Formula, Space group, Case, Method, Remark, Result
"In₀.₅Al₀.₀₆₂₅Ga₀.₄₃₇₅As/Hg₀.₃₇₅Zn₀.₁₂₅Mg₀.₅S heterojunction, strained to InP (001)", -, -, ML-HSE06+SOC, this method failed a lab check, band offset CBM(Hg₀.₃₇₅Zn₀.₁₂₅Mg₀.₅S) − CBM(In₀.₅Al₀.₀₆₂₅Ga₀.₄₃₇₅As) 0.1 eV
C₁₃H₉BrN₂S₂, "P2₁, #4", -, ML-r2SCAN+rVV10, -, electron band mass 6 mₑ
"Ni3B on Si(111), with segregated S", -, -, ML-DFT (r2SCAN), -, interface energy E_int 0.0 J/m2
MoZn2, Fd-3m, -, ML-DFT (PBEsol), -, intrinsic resistivity at 300 K 32 μΩ·cm
KGeF₅, "C2/c, #15", -, ML-hybrid DFT (HSE06), -, high-frequency relative permittivity 1.9
CuAl(001) grown on Ba₂Nb₅O₉(001), -, -, ML-r2SCAN+rVV10, this method failed a lab check, work of interfacial separation 1.7 J/m2
Si₀.₄₈Al₀.₃₉Mg₀.₁₃O₁.₆₇₅ glass, -, -, ML-DFT (r2SCAN), a learned potential made the glass, ΔE_form -3.0 eV/atom
SiC(100) (F4̄3m) grown on BeTe(110), -, -, ML-r2SCAN+rVV10, this method failed a lab check, work of interfacial separation 2.3 J/m2
CaLaMg, P4/nmm, -, ML-PBEsol+SOC, -, intrinsic resistivity at 300 K 80 μΩ·cm
ZnO(101̄0) covered by Y₅Si₃, -, -, ML-r2SCAN with HSE06 band edges, this method failed a lab check, φBn -0.3 eV
"Ga₀.₀₆₂₅Al₀.₉₃₇₅Sb/In₀.₈₁₂₅Al₀.₁₈₇₅As₀.₃₁₂₅Sb₀.₆₈₇₅ heterojunction, strained to In₀.₁₂₅Al₀.₈₇₅Sb (001)", -, -, ML-HSE06+SOC, this method failed a lab check, band offset VBM(Al₀.₉₃₇₅Ga₀.₀₆₂₅Sb) − VBM(In₀.₈₁₂₅Al₀.₁₈₇₅As₀.₃₁₂₅Sb₀.₆₈₇₅) -0.3 eV
LiMgVS₄, "Pnma, #62", magnesium on the vanadium site (Mg_V), ML-hybrid DFT (HSE06), further charges may be stable, (0/-1) level relative to the valence band maximum 1.2 eV
"Si(001) covered by ZrIr₃, with segregated As", -, -, ML-r2SCAN with HSE06 band edges, this method failed a lab check, φBn 0.4 eV
monolayer phosphorene/Cu(110), -, -, ML-r2SCAN+rVV10, -, Wad (unrelaxed) 1.7 J/m2
BaSn0.75Ge0.25O3/KNbO3 on Sr0.5Pb0.5Zr0.25Sn0.75O3(001), -, -, an ML model of a dielectric-dependent hybrid+SOC, this method failed a lab check, band offset VBM(BaSn₀.₇₅Ge₀.₂₅O₃) − VBM(KNbO₃) -0.4 eV
BaMg₂Ag₃, "Cmcm, #63", -, ML-DFT (r2SCAN), -, Drude plasma frequency 3.7 eV
Y₇AlNb₈O₃₂, "P1, #1", -, ML-r2SCANh, -, estimated band gap 4.9 eV
"In₀.₃₁₂₅Al₀.₁₂₅Ga₀.₅₆₂₅N/Ga₀.₂₅Al₀.₇₅N heterojunction, strained to GaN (101̄0)", -, -, ML-HSE06+SOC, this method failed a lab check, band offset VBM(In₀.₃₁₂₅Al₀.₁₂₅Ga₀.₅₆₂₅N) − VBM(Al₀.₇₅Ga₀.₂₅N) 0.6 eV
Hf₀.₈₄Si₀.₁Sr₀.₀₆O₁.₉₄ glass, -, -, ML-r2SCAN+rVV10, a learned potential made the glass, mass density (ρ) 8.4 g/cc
Sr₂Rh₃CuAs₄(111) slab, "P4̄m2, #115", -, an ML model of the study of adsorption in HSE06 (starting from r2SCAN's structures), -, HSE06 ΔE_ads(H) -0.3 eV
P, "R3̄m, #166", dilute-limit Ag incorporation, ML-r2SCAN+rVV10, -, solution energy relative to the elemental solute 1.2 eV
CaGa₂As₂, "R3̄m, #166", "carbon dopant on an arsenic site (C_As), in the growth that favours it most", ML-r2SCAN with HSE06 band edges, further charges may be stable, formation energy with the Fermi level at midgap 1.1 eV
La₆B₂C₃Br₃, "P2/m, #10", -, ML-hybrid DFT (HSE06), -, estimated band gap 0.0 eV
La2Zn4Fe12Cu11, I4/mmm, -, ML-DFT (PBEsol), -, estimated band gap 0.0 eV